Estimated by a model fitted to DFT

formula, method, remark, work of separation [J/m²]
SiC(110) (F-43m)/ZnSnAs2(110) (I-42d) junction, ML-r2SCAN+rVV10, -, 2.08
P-6m2 MoP(10-10) on P-6m2 TaN(10-10), ML-r2SCAN+rVV10, -, 1.12
CoAl(110) on Ti-terminated TiB2(0001), ML-r2SCAN+rVV10, "this method has passed no lab check, and failed one on pairs that react", 4.88
BaWO4(001) (I4_1/a)/K2PtS2(011) (Immm) junction, ML-r2SCAN+rVV10, -, 0.49
BaTiO3(11-20) (R3m)/BaO(100) (Fm-3m) junction, ML-r2SCAN+rVV10, -, 0.55
ZrN(100) (Fm-3m)/NiB(010) (Cmcm) junction, ML-r2SCAN+rVV10, -, 2.32
P63/mmc Be(0001) on F-43m ZnTe(100), ML-r2SCAN+rVV10, this method failed a lab check: work of separation, 0.82
Tm2O3(110) (Ia-3)/SrMnO3(110) (Pm-3m) junction, ML-r2SCAN+rVV10, -, 1.47
P42/mnm Bi2MgO6(110) on Pnma SrY2O4(001), ML-r2SCAN+rVV10, -, 1.75
Lu2WO6(001) (P2/c)/CaCl2(010) (Pnnm) junction, ML-r2SCAN+rVV10, -, 1.17
Fm-3m Ag(111) on P-6m2 WC(10-11), ML-r2SCAN+rVV10, -, 2.7
P63mc Ru7B3(0001) on R-3m Sb2Te3(0001), ML-r2SCAN+rVV10, this method failed a lab check: work of separation, 2.72
W5Si3(101) (I4/mcm)/Er(10-10) (P6_3/mmc) junction, ML-r2SCAN+rVV10, -, 3.69
Nb(110) (Im-3m)/Y3Al5O12(110) (Ia-3d) junction, ML-r2SCAN+rVV10, this method failed a lab check: work of separation, 2.12
P63/m Si3N4(10-10) on Cmc21 Sr2Nb2O7(010), ML-r2SCAN+rVV10, -, 1.71
AgScO2(01-12) (R-3m)/ZnSnO3(11-20) (R3c) junction, ML-r2SCAN+rVV10, -, 1.2
InTaO4(110) (P2/c)/AlSb(110) (F-43m) junction, ML-r2SCAN+rVV10, -, 1.07
Bi(01-12) (R-3m)/CaMg2Bi2(10-11) (P-3m1) junction, ML-r2SCAN+rVV10, this method failed a lab check: work of separation, 0.48
CrB4(001) (Pnnm)/TbZn(110) (Pm-3m) junction, ML-r2SCAN+rVV10, -, 3.31
Ag2O(110) (Pn-3m)/SiC2N4(110) (Pn-3m) junction, ML-r2SCAN+rVV10, -, 0.52
HfGe2(001) (Cmcm)/YRh2(100) (Fd-3m) junction, ML-r2SCAN+rVV10, -, 3.29
CuSe2(101) (Pnnm)/Te2SO7(010) (Pmn2_1) junction, ML-r2SCAN+rVV10, this method failed a lab check: work of separation, 0.17
Au(110) (Fm-3m)/ScPt(111) (Pm-3m) junction, ML-r2SCAN+rVV10, -, 3.44
Hf5Ge3(10-10) (P6_3/mcm)/SrTl(110) (Pm-3m) junction, ML-r2SCAN+rVV10, -, 2.2